Calculated results with some random noise added

With approximate HSE06, we obtain for interstitial Li and the Zn_Si substitutional defect on neighbouring sites in silicon a binding energy when E_F lies at the valence band's top of 0.27 eV.

With approximate HSE06, we obtain for the 1NN complex of Al on the Hf sublattice with substitutional Al on the Hf site in monoclinic HfO2 a neutral binding energy of 1.93 eV.

With approximate HSE06, we obtain for Mg on Ga's site next to Mg on Ga's site in zinc-blende GaAs a binding energy (positive if they attract) (Fermi level at the valence band's top) of -0.03 eV.

Calculations on F substituting for O and a single C atom replacing Al side by side in α-Al2O3 with approximate HSE06 (remark: C_Al–F_O(-3) has rearranged away from the named sites; C_Al–F_O can rearrange into a lower defect; the host may rearrange around C_Al(-3)) yield a binding energy (attraction positive) for C_Al(-3) + F_O(0) → C_Al–F_O(-3) of 5.08 eV.